Machine-learning estimates, not calculations

| Formula | Space group | System | Method | Energy barrier for diffusion (excluding formation) [eV] |
|---|---|---|---|---|
| GaP | F-43m | Ru migration by the interstitial mechanism, zinc-blende, charge 0 | ML-estimated r2SCAN | 0.89 |